crystal  space group  method  wavelength of the dip in reflectivity [nm]
Tl4PbBi3  P4/mmm, #123  ML-DFT (r2SCAN)  567
Y2Pd2Ga  Immm, #71  ML-DFT (r2SCAN)  396
TaPdBi  I4/mmm, #139  ML-DFT (r2SCAN)  470
LaRh2  Fd-3m, #227  ML-DFT (r2SCAN)  483